Learned estimates of DFT results (not simulated directly):

According to ML-r²SCAN, a neutral Ti vacancy in Ti3Ir4 in I4/mmm (Ti-rich regime) has a change of net moment of 0.00 μB.

At the ML-r²SCAN level, a neutral Sr vacancy in Sr3In2Si3O12 in Ia-3d (Sr-rich regime) shows a change of net moment of 2.08 μB.

At the ML-r²SCAN level, a neutral Mn vacancy in CaMn2P2 in P-3m1 (Mn-rich regime) shows a change of net moment of 4.39 μB.

According to ML-r²SCAN, a neutral O vacancy in Ca5Ta4O15 in P-3c1 (O-rich) has a change of net moment of 0.00 μB.

According to ML-r²SCAN, a neutral Y vacancy in yttrium oxytungstate (Y2WO6) in C2/c (Y-rich regime) has a change of net moment of 1.02 μB.

According to ML-r²SCAN, a neutral Ga vacancy in Ga7Al in Fm-3m (Ga-rich regime) has a change of net moment of 0.01 μB.

According to ML-r²SCAN, a neutral Ga vacancy in MgCuGa4 in Cmcm (Ga-rich regime) has a change of net moment of 0.00 μB.

According to ML-r²SCAN, a neutral Ag vacancy in Mn2Co2AgZn5 in P4/mbm (Ag-rich) has a change of net moment of 0.13 μB.

At the ML-r²SCAN level, a neutral Ru vacancy in CaRu6N12 in P4/n (Ru-rich regime) shows a change of net moment of 0.04 μB.

According to ML-r2SCAN+U, a neutral F vacancy in CdNbF6 in I4/mmm (F-rich regime) has a change of net moment of 1.05 μB.

At the ML-r²SCAN level, a neutral Ge vacancy in Sc6Ge3S14 in P-1 (Ge-rich regime) shows a change of net moment of 0.01 μB.

According to ML-r²SCAN, a neutral P vacancy in Si3AgP4 in P31c (P-rich regime) has a change of net moment of 0.26 μB.